Estimated by a model fitted to DFT

P63/mmc Sr(0001) with a Fm-3m Ir(111) overlayer | ML-estimated r2SCAN+rVV10 | interface separation energy: 3.05 J m-2
Pnma GdAlO3(100) with a P63/mmc Zr(10-10) overlayer | ML-estimated r2SCAN+rVV10 (remark: this method failed a lab check: work of separation) | interface separation energy: 2.44 J m-2
C2/m MgV2O6(001) with a R-3m Tl2O(0001) overlayer | ML-estimated r2SCAN+rVV10 | interface separation energy: 0.29 J m-2
P63/mmc Tm(10-10) with a Cmcm TaB(010) overlayer | ML-estimated r2SCAN+rVV10 | interface separation energy: 3.93 J m-2
R-3 CaSnO3(10-14) with a P63/mmc WSe2(0001) overlayer | ML-estimated r2SCAN+rVV10 | interface separation energy: 0.38 J m-2
Pm-3m VTc(100) on Fm-3m YPo(100) | ML-estimated r2SCAN+rVV10 | interface separation energy: 2.32 J m-2
F-43m InP(100) with a Fm-3m ScSb(100) overlayer | ML-estimated r2SCAN+rVV10 (remark: this method failed a lab check: work of separation) | interface separation energy: 1.31 J m-2
I-42d CuInSe2(110) with a Pm-3m ZrRh3(110) overlayer | ML-estimated r2SCAN+rVV10 (remark: this method failed a lab check: work of separation) | interface separation energy: 2.57 J m-2
I4/mcm Ba3TiS5(001) with a Fm-3m Al(100) overlayer | ML-estimated r2SCAN+rVV10 (remark: this method failed a lab check: work of separation) | interface separation energy: 0.8 J m-2
P4/mmm TaRu(101) on I41/amd YSi2(001) | ML-estimated r2SCAN+rVV10 | interface separation energy: 3.51 J m-2
P42/mnm IrO2(100) on I4/mmm Th2N2Te(103) | ML-estimated r2SCAN+rVV10 (remark: this method failed a lab check: work of separation) | interface separation energy: 2.58 J m-2
Pm-3m PrB6(111) with a Pm-3m SrTl(111) overlayer | ML-estimated r2SCAN+rVV10 | interface separation energy: 1.47 J m-2
Pnnm CuSe2(101) on Fm-3m Cu(111) | ML-estimated r2SCAN+rVV10 | interface separation energy: 1.79 J m-2
Fm-3m LaN(100) with a Fm-3m CdO(100) overlayer | ML-estimated r2SCAN+rVV10 | interface separation energy: 1.32 J m-2
I-42m Cu2HgSiTe4(110) with an I-42d CdSnAs2(110) overlayer | ML-estimated r2SCAN+rVV10 | interface separation energy: 0.78 J m-2
Fd-3m Si(100) with a Cmcm HfGe2(010) overlayer | ML-estimated r2SCAN+rVV10 (remark: this method failed a lab check: work of separation) | interface separation energy: 3.05 J m-2